Surrogate-model predictions (not simulated directly).

C30F44P2PtS2 [P-1, triclinic] | ML-r2SCAN + SOC | valence spin splitting: 0.00 meV
Na2SnSe3 [P21/c] | ML-r2SCAN + SOC | valence spin splitting: 0.00 meV
Ba6Y6NpTlS17 [P-1] | ML-r2SCAN + SOC | valence spin splitting: 0.00 meV
Sc4B6O15 [P4/mnc, tetragonal] | ML-r2SCAN + SOC | valence spin splitting: 0.00 meV
V3Y3Sr4Ba2O18 [Imm2, orthorhombic] | ML-r2SCAN + SOC | valence spin splitting: 0.01 meV
Si16H16F3NO4 [P63mc] | ML-r2SCAN + SOC | valence spin splitting: 0.02 meV
BePH [P21/m] | ML-r2SCAN + SOC | valence spin splitting: 0.00 meV
Sb(SeO3)F [P21/m] | ML-r2SCAN + SOC | valence spin splitting: 0.00 meV
Rb3K4H3Se3S4 [P21/c, monoclinic] | ML-r2SCAN + SOC | valence spin splitting: 0.00 meV
Bi6ZrO8(PO4)2 [C2] | ML-r2SCAN + SOC | valence spin splitting: 2.18 meV
C14H20N2O4 [C2/c, monoclinic] | ML-r2SCAN + SOC | valence spin splitting: 0.00 meV
HgZn3Se3S [R3m] | ML-r2SCAN + SOC | valence spin splitting: 0.06 meV
CoTeO4 [P2/c, monoclinic] | ML-r2SCAN + SOC | valence spin splitting: 0.00 meV
Pd2S3 [Pmmn] | ML-r2SCAN + SOC | valence spin splitting: 0.00 meV
W3Bi2Ba6O18 [R-3m, rhombohedral] | ML-r2SCAN + SOC | valence spin splitting: 0.00 meV
ScAgBaS3 [Cmcm, orthorhombic] | ML-r2SCAN + SOC | valence spin splitting: 0.00 meV